## Sr3V2O8(01-12) with a BaSiO3(001) overlayer
ML-r2SCAN+rVV10 with HSE06 band edges results
valence offset (film less substrate): 0.11 eV

## NiFe2SiO6 (space group P2/c, No. 13)
ML-HSE06 results
energy of formation: -1.99 eV/atom

## Si4Ni2PdPt2 (space group I4/mmm, No. 139)
ML-r²SCAN results
plasma frequency: 4.85 eV

## Bi2O2Te(103) with a Li2O(111) overlayer
ML-r2SCAN+rVV10 with HSE06 band edges results
valence offset (film less substrate): -1.51 eV